Estimates, from a fitted model

Just to confirm, the room-temperature ML-estimated elastic constant c44 of cesium magnesium fluoride is 15.7 GPa.
Properties of Mo₂O₁₂RuTaYb
ML-estimated elastic stiffness constant C44: 31 GPa
At 300 K, the Pt-Rh compound Pt₀.₁Rh₀.₉ has an ML-estimated C44 of 154 GPa.
"Cs₂RuF₆ (cesium ruthenium fluoride)","ML-estimated stiffness coefficient C44","12 GPa"